| Crystal | Symmetry | Method | Result |
|---|---|---|---|
| In3Ti13 | Pm-3m | ML-r2SCAN | direction-averaged coefficient of linear thermal expansion (CLTE) at 300 K 9 10⁻⁶/K |
| TaNi2 | I4/mmm | ML-r²SCAN, quasi-harmonic to first order | mean linear thermal expansion coefficient at 300 K from r2SCAN 8 10⁻⁶/K |
| Ag2Be7Mg7CaTe16 | P-1 | ML-r²SCAN+rVV10 | direction-averaged coefficient of linear thermal expansion (CLTE) at 300 K 9 10⁻⁶/K |
| hexagonal yttrium indium oxide | P63cm | ML-r2SCAN | direction-averaged coefficient of linear thermal expansion (CLTE) at 300 K 7 10⁻⁶/K |
| Mn2RaP2 | I4/mmm | ML-r²SCAN+rVV10 | direction-averaged coefficient of linear thermal expansion (CLTE) at 300 K 13 10⁻⁶/K |
| ZnSb2Se4 | Pna21 | ML-r2SCAN | direction-averaged coefficient of linear thermal expansion (CLTE) at 300 K 14 10⁻⁶/K |
| Hf2Ge | I4/mcm | ML-r2SCAN | direction-averaged coefficient of linear thermal expansion (CLTE) at 300 K 8 10⁻⁶/K |
| Hf2P | P3m1 | ML-r²SCAN, quasi-harmonic to first order | mean linear thermal expansion coefficient at 300 K from r2SCAN 7 10⁻⁶/K |
| CsCaBi | Pnma | ML-r²SCAN, quasi-harmonic to first order | mean linear thermal expansion coefficient at 300 K from r2SCAN 21 10⁻⁶/K |
| MnS (manganese(II) sulfide) | P-6m2 | ML-r²SCAN, quasi-harmonic to first order | mean linear thermal expansion coefficient at 300 K from r2SCAN 10 10⁻⁶/K |
| Sc2Al2Si3 | C2/m | ML-r²SCAN, quasi-harmonic to first order | mean linear thermal expansion coefficient at 300 K from r2SCAN 10 10⁻⁶/K |
| Ni3Sb10Pt2 | Pnnm | ML-r²SCAN, quasi-harmonic to first order | mean linear thermal expansion coefficient at 300 K from r2SCAN 10 10⁻⁶/K |
| CuZr | P4/nmm | ML-r²SCAN, quasi-harmonic to first order | mean linear thermal expansion coefficient at 300 K from r2SCAN 10 10⁻⁶/K |
| Li4AgGa2 | R-3m | ML-r²SCAN, quasi-harmonic to first order | mean linear thermal expansion coefficient at 300 K from r2SCAN 29 10⁻⁶/K |
| MnNi2InN | Amm2 | ML-r²SCAN, quasi-harmonic to first order | mean linear thermal expansion coefficient at 300 K from r2SCAN 13 10⁻⁶/K |
| GaZn2CuS4 | I-4 | ML-r²SCAN, quasi-harmonic to first order | mean linear thermal expansion coefficient at 300 K from r2SCAN 8 10⁻⁶/K |